* rhombohedral GaIn3La3Pt4 in No. 146: ML-r2SCAN meta-GGA resistivity times mean free path along worst axis 34 ×10⁻¹⁶ Ω m²
* monoclinic Cu5Ir3Zn in No. 15: ML-r2SCAN meta-GGA resistivity times mean free path along worst axis 22 ×10⁻¹⁶ Ω m²
* orthorhombic Pd3Rh3Sc2 in No. 47: ML-r2SCAN meta-GGA resistivity times mean free path along worst axis 10 ×10⁻¹⁶ Ω m²
* monoclinic ordered Zr7Al0.5In0.5Ga5 in No. 8: ML-r2SCAN meta-GGA resistivity times mean free path along worst axis 43 ×10⁻¹⁶ Ω m²
* NiOsTe4 in P21/c: ML-r2SCAN meta-GGA resistivity times mean free path along worst axis 344 ×10⁻¹⁶ Ω m²
* rhombohedral AlCoFe6 in No. 160: ML-r2SCAN meta-GGA resistivity times mean free path along worst axis 13 ×10⁻¹⁶ Ω m²
* monoclinic Co3Ir18W2Zn3 in No. 12: ML-r2SCAN meta-GGA resistivity times mean free path along worst axis 25 ×10⁻¹⁶ Ω m²
* monoclinic Ca2In2Sn in No. 12: ML-r2SCAN meta-GGA resistivity times mean free path along worst axis 75 ×10⁻¹⁶ Ω m²
* orthorhombic GeInLaSn in No. 47: ML-r2SCAN meta-GGA resistivity times mean free path along worst axis 13 ×10⁻¹⁶ Ω m²
* Zn2In3Pd3 in Imma: ML-r2SCAN meta-GGA resistivity times mean free path along worst axis 17 ×10⁻¹⁶ Ω m²
* CaNi4P3 in Pnma: ML-r2SCAN meta-GGA resistivity times mean free path along worst axis 30 ×10⁻¹⁶ Ω m²
* Mg6AgGa3 in P21/m: ML-r2SCAN meta-GGA resistivity times mean free path along worst axis 18 ×10⁻¹⁶ Ω m²
* Hf5Si3B in P63/mcm: ML-r2SCAN meta-GGA resistivity times mean free path along worst axis 31 ×10⁻¹⁶ Ω m²
* monoclinic CoFe2Sr6 in No. 14: ML-r2SCAN meta-GGA resistivity times mean free path along worst axis 89 ×10⁻¹⁶ Ω m²
* orthorhombic Os7RhY3 in No. 63: ML-r2SCAN meta-GGA resistivity times mean free path along worst axis 24 ×10⁻¹⁶ Ω m²
* rhombohedral PPt6SiSr2 in No. 166: ML-r2SCAN meta-GGA resistivity times mean free path along worst axis 40 ×10⁻¹⁶ Ω m²
* tetragonal Cu5Ru4W in No. 123: ML-r2SCAN meta-GGA resistivity times mean free path along worst axis 30 ×10⁻¹⁶ Ω m²
* tetragonal Ag3NiSn4 in No. 123: ML-r2SCAN meta-GGA resistivity times mean free path along worst axis 13 ×10⁻¹⁶ Ω m²
* trigonal CuPtSr5 in No. 156: ML-r2SCAN meta-GGA resistivity times mean free path along worst axis 51 ×10⁻¹⁶ Ω m²
* monoclinic MgNb6Rh2 in No. 12: ML-r2SCAN meta-GGA resistivity times mean free path along worst axis 18 ×10⁻¹⁶ Ω m²
* tetragonal AuFe2Pd in No. 99: ML-r2SCAN meta-GGA resistivity times mean free path along worst axis 13 ×10⁻¹⁶ Ω m²
* Y4Co2Hf5 in P2/m: ML-r2SCAN meta-GGA resistivity times mean free path along worst axis 40 ×10⁻¹⁶ Ω m²
* Sr5AgGe4 in P4/mmm: ML-r2SCAN meta-GGA resistivity times mean free path along worst axis 129 ×10⁻¹⁶ Ω m²
* BCuZn4 in P6/mmm: ML-r2SCAN meta-GGA resistivity times mean free path along worst axis 14 ×10⁻¹⁶ Ω m²
* Ca6AlSi2 in Immm: ML-r2SCAN meta-GGA resistivity times mean free path along worst axis 81 ×10⁻¹⁶ Ω m²
* La2IrGa3 in Cm: ML-r2SCAN meta-GGA resistivity times mean free path along worst axis 29 ×10⁻¹⁶ Ω m²
* monoclinic AlPt3Si5 in No. 15: ML-r2SCAN meta-GGA resistivity times mean free path along worst axis 22 ×10⁻¹⁶ Ω m²
* Sr2Cu4CsSb3 in P-4m2: ML-r2SCAN meta-GGA resistivity times mean free path along worst axis 180 ×10⁻¹⁶ Ω m²
* rhombohedral Al2In3Zr3 in No. 155: ML-r2SCAN meta-GGA resistivity times mean free path along worst axis 28 ×10⁻¹⁶ Ω m²
* orthorhombic Mg5Na2Rh3Zn21 in No. 71: ML-r2SCAN meta-GGA resistivity times mean free path along worst axis 25 ×10⁻¹⁶ Ω m²
* tetragonal Ag3Pd12Zr in No. 123: ML-r2SCAN meta-GGA resistivity times mean free path along worst axis 17 ×10⁻¹⁶ Ω m²
* La2NiAuN in P4/mmm: ML-r2SCAN meta-GGA resistivity times mean free path along worst axis 15 ×10⁻¹⁶ Ω m²